Within ML-HSE06 + SOC, the GaAs1−xSbx (x = 0.6875)–GaSb heterointerface, coherently strained to (001)-oriented InP0.8125Sb0.1875 (remark: this method failed a lab check) is found to have a hole barrier from the first layer into the second of -0.20 eV. Within ML-HSE06 + SOC, the In0.1875Ga0.8125As0.0625Sb0.9375–InxAl1−xAs (x = 0.6875) heterointerface, coherently strained to (001)-oriented In0.125Al0.875Sb (remark: this method failed a lab check) is found to have a hole barrier from the first layer into the second of 0.54 eV. Within ML-HSE06 + SOC, the ZnxCd1−xS (x = 0.625)–Ge heterointerface, coherently strained to (110)-oriented GaP (remark: this method failed a lab check) is found to have a hole barrier from the first layer into the second of -2.20 eV. Within ML-HSE06 + SOC, the AlAs–In0.5Al0.1875Ga0.3125P heterointerface, coherently strained to (001)-oriented GaAs (remark: this method failed a lab check) is found to have a hole barrier from the first layer into the second of 0.03 eV.